La3RuPd2 (P4/mmm) by ML-r²SCAN -> daylight transmission at 10 nm thickness 22.9 %